Neural-network predictions for materials that may not exist (not first-principles results).

ML-r2SCAN run on a-SiO2/a-HfO2 interface with GeO_x interlayer (remark: a learned potential made the glass; this method failed a lab check; the HfO2 is largely crystalline) finished: Vth change = -0.060 V
ML-r2SCAN run on SiO2/HfO2 (amorphous, oxide dipole layer with In/Ca = 50/50) (remark: a learned potential made the glass; this method failed a lab check; the HfO2 is largely crystalline) finished: Vth change = -0.581 V
ML-r2SCAN run on amorphous SiO2/HfO2 with an oxide layer of 50% Ba and 50% In (remark: a learned potential made the glass; this method failed a lab check; the HfO2 is largely crystalline) finished: Vth change = -0.909 V
ML-r2SCAN run on SiO2/HfO2 (amorphous, oxide dipole layer with Ta/La = 75/25) (remark: a learned potential made the glass; this method failed a lab check; the HfO2 is largely crystalline) finished: Vth change = -0.264 V
ML-r2SCAN run on SiO2/HfO2 (amorphous, oxide dipole layer with Rb/Pb = 75/25) (remark: a learned potential made the glass; this method failed a lab check; the HfO2 is largely crystalline) finished: Vth change = -1.832 V
ML-r2SCAN run on SiO2/HfO2 (amorphous, oxide dipole layer with W/Eu = 75/25) (remark: a learned potential made the glass; this method failed a lab check; the HfO2 is largely crystalline) finished: Vth change = -0.247 V
ML-r2SCAN run on SiO2/HfO2 (amorphous, dipole layer: Hf oxide, cation dose: 3.6×10¹⁴/cm²) (remark: a learned potential made the glass; this method failed a lab check; the HfO2 is largely crystalline) finished: Vth change = -0.171 V
ML-r2SCAN run on SiO2/HfO2 (amorphous, oxide dipole layer with Nb/Ta = 50/50) (remark: a learned potential made the glass; this method failed a lab check; the HfO2 is largely crystalline) finished: Vth change = -0.224 V
ML-r2SCAN run on SiO2/HfO2 (amorphous, oxide dipole layer with Cs/Sr = 75/25) (remark: a learned potential made the glass; this method failed a lab check; the HfO2 is largely crystalline) finished: Vth change = -2.056 V
ML-r2SCAN run on SiO2/HfO2 (amorphous, oxide dipole layer with Ga/Ti = 75/25) (remark: a learned potential made the glass; this method failed a lab check; the HfO2 is largely crystalline) finished: Vth change = 0.108 V
ML-r2SCAN run on SiO2/HfO2 (amorphous, dipole layer: Po oxide, cation dose: 3.6×10¹⁴/cm²) (remark: a learned potential made the glass; this method failed a lab check; the HfO2 is largely crystalline) finished: Vth change = -0.844 V
ML-r2SCAN run on SiO2/HfO2 (amorphous, oxide dipole layer with Be/In = 50/50) (remark: a learned potential made the glass; this method failed a lab check; the HfO2 is largely crystalline) finished: Vth change = -0.038 V
ML-r2SCAN run on amorphous SiO2/HfO2 with an oxide layer of 75% Sn and 25% Tc (remark: a learned potential made the glass; this method failed a lab check; the HfO2 is largely crystalline) finished: Vth change = -0.068 V
ML-r2SCAN run on amorphous SiO2/HfO2 with an oxide layer of 50% Po and 50% Nb (remark: a learned potential made the glass; this method failed a lab check; the HfO2 is largely crystalline) finished: Vth change = -0.790 V
ML-r2SCAN run on a-SiO2/a-HfO2 interface with TeO_x interlayer (remark: a learned potential made the glass; this method failed a lab check; the HfO2 is largely crystalline) finished: Vth change = -0.913 V
ML-r2SCAN run on SiO2/HfO2 (amorphous, oxide dipole layer with Na/Ba = 75/25) (remark: a learned potential made the glass; this method failed a lab check; the HfO2 is largely crystalline) finished: Vth change = -1.575 V
ML-r2SCAN run on amorphous SiO2/HfO2 with an oxide layer of 50% Al and 50% Y (remark: a learned potential made the glass; this method failed a lab check; the HfO2 is largely crystalline) finished: Vth change = -0.171 V
ML-r2SCAN run on SiO2/HfO2 (amorphous, oxide dipole layer with Li/W = 75/25) (remark: a learned potential made the glass; this method failed a lab check; the HfO2 is largely crystalline) finished: Vth change = -0.804 V
ML-r2SCAN run on amorphous SiO2/HfO2 with an oxide layer of 50% Lu and 50% Yb (remark: a learned potential made the glass; this method failed a lab check; the HfO2 is largely crystalline) finished: Vth change = -0.262 V
ML-r2SCAN run on SiO2/HfO2 (amorphous, oxide dipole layer with Li/P = 50/50) (remark: a learned potential made the glass; this method failed a lab check; the HfO2 is largely crystalline) finished: Vth change = -0.735 V
ML-r2SCAN run on SiO2/HfO2 (amorphous, oxide dipole layer with Yb/Li = 75/25) (remark: a learned potential made the glass; this method failed a lab check; the HfO2 is largely crystalline) finished: Vth change = -0.505 V
ML-r2SCAN run on amorphous SiO2/HfO2 with an oxide layer of 75% In and 25% Al (remark: a learned potential made the glass; this method failed a lab check; the HfO2 is largely crystalline) finished: Vth change = -0.096 V
ML-r2SCAN run on SiO2/HfO2 (amorphous, oxide dipole layer with Sc/Na = 75/25) (remark: a learned potential made the glass; this method failed a lab check; the HfO2 is largely crystalline) finished: Vth change = -0.622 V
ML-r2SCAN run on SiO2/HfO2 (amorphous, oxide dipole layer with Li/Ge = 50/50) (remark: a learned potential made the glass; this method failed a lab check; the HfO2 is largely crystalline) finished: Vth change = -0.537 V